Predictions of a model fitted to DFT (not simulated directly)

ML-DFT-r2SCAN run on LiPa3O8 (Pm-3m) (remark: without LO-TO splitting) finished: top zone-centre optical mode = 622 cm-1
ML-DFT-r2SCAN run on tetragonal Mo5ZnSn2(100) (I4/mcm, No. 140) finished: work function = 4.22 eV
ML-DFT-HSE06 run on tetragonal MgAs2 (I4_122, No. 98), selenium substituting for arsenic (remark: further charges may be stable) finished: donor level (0/+1) above Ev = 1.37 eV
ML-HSE06 with spin–orbit coupling run on In0.625Ga0.375As0.9375P0.0625/Hg0.375Zn0.625S on InP(001) (remark: this method failed a lab check) finished: valence band offset of In0.625Ga0.375As0.9375P0.0625 with respect to Hg0.375Zn0.625S = 0.77 eV
ML-r2SCAN+rVV10 run on amorphous Bi75Sr13Ni12 oxide (remark: a learned potential made the glass) finished: Young's modulus = 40.7 GPa
ML-DFT-r2SCAN run on rhombohedral Sr3HgF8 (R-3m, No. 166) finished: bulk modulus B0 = 82 GPa
ML-DFT-r2SCAN run on melt-quenched amorphous Cu58Al22Fe16P4 (at.%) (remark: a learned potential made the glass; the modulus is about 15% above a fully relaxed glass's) finished: Young's modulus = 105 GPa
ML-PBE0 run on monoclinic Y4ZrSiO10 (P2_1/c, No. 14) finished: low-frequency dielectric constant = 16.3
ML-DFT-HSE06 run on K2NaTiF6 (P-1), (21-1) surface, from the bulk band edges finished: VBM depth below vacuum = 4.63 eV
an ML model of a learned potential run on amorphous Al61Ge39 oxide finished: mass density = 3.30 g/cm³
ML-DFT-r2SCAN run on Er5(BO3)2F9 (Cmc21), (100) surface (remark: 4f levels left out) finished: VBM depth below vacuum = 7.18 eV
ML-DFT-HSE06 run on Pb2VCuO6 (R-3) finished: predicted band gap = 1.35 eV
ML-RPBE run on rhombohedral BiPd4Te7(02-21) (R3, No. 146) finished: H adsorption energy (RPBE) = 0.24 eV
ML-DFT-r2SCAN run on monoclinic CaAlPbN3 (P2_1, No. 4) finished: hole mass = 1.76 m0
an ML model of a dielectric-dependent hybrid with spin–orbit coupling run on PbHfxTi1−xO3 (x = 0.25)–LaInxLu1−xO3 (x = 0.5) heterointerface, strained to PbHf0.25Ti0.75O3 (001) (remark: this method failed a lab check) finished: valence band offset of PbHf0.25Ti0.75O3 with respect to LaIn0.5Lu0.5O3 = 0.62 eV
ML-r2SCAN+rVV10 with HSE06 band edges run on rhombohedral NaScO2(0001) on a monoclinic Gd3BiO3(001) substrate (remark: 4f levels left out) finished: valence band offset of NaScO2 with respect to Gd3BiO3 = -4.27 eV